{"compound": "Sr3BiGaO6", "space_group": "P21/c", "method": "ML-r²SCAN", "largest gap in the vibrational density of states (VDOS) [cm⁻¹]": 9}
{"compound": "PdCoBi intermetallic", "space_group": "No. 189", "method": "ML-r²SCAN", "largest gap in the vibrational density of states (VDOS) [cm⁻¹]": 6}
{"compound": "CaAgAs (calcium silver arsenide)", "space_group": "No. 194", "method": "ML-r²SCAN", "largest gap in the vibrational density of states (VDOS) [cm⁻¹]": 1}
{"compound": "K(ZrO3)2", "space_group": "No. 14", "method": "ML-r2SCAN+rVV10", "largest gap in the vibrational density of states (VDOS) [cm⁻¹]": 254}
{"compound": "Rb2La2ZrCu2O7", "space_group": "No. 2", "method": "ML-r²SCAN", "largest gap in the vibrational density of states (VDOS) [cm⁻¹]": 39}
{"compound": "Sc2Ni2In intermetallic", "space_group": "No. 65", "method": "ML-r²SCAN", "largest gap in the vibrational density of states (VDOS) [cm⁻¹]": 3}
{"compound": "Al8Te4H8Se9S3", "space_group": "Pm", "method": "ML-r²SCAN", "largest gap in the vibrational density of states (VDOS) [cm⁻¹]": 1774}
{"compound": "Na2Zn2Si2O7", "space_group": "No. 40", "method": "ML-r²SCAN", "largest gap in the vibrational density of states (VDOS) [cm⁻¹]": 163}